Estimates, from a fitted model

Table. ML-estimated atomic volume [Å³].
Nb2Ga0.6Pd0.4Cr3, 14.55
KH5C5, 11.07
Cu2Bi (P6_3/mmc), 17.13
C4H9Ti2Si, 9.42
AsH9PtC3Cl2, 12.38
TiN6Se8Cl5, 24.2
AgBC4O8, 12.27
RbAlH4, 17.65
SiBH3CNO0.1Cl4.9, 18.81
AlLaCsP2HO9, 13.84
TaHoSe4, 24.4
Fe6PdSn4Gd2, 17.83
Na2SmF5, 13.75
HfCdLi2S4, 21.2
Y6FeBi2 (P-62m), 27.8
Tm2CaCF2, 16.63
Ag2C6O5B2H4, 11.55
LuBiO3, 14.73
CoLi2SiS4, 19.14
V2Cu2TeH4O7, 11.25
In5La2F21, 13.55
NaMg2In, 23.2
BiBaSe2F, 27.0
Nd0.02La0.98In2Rh, 22.8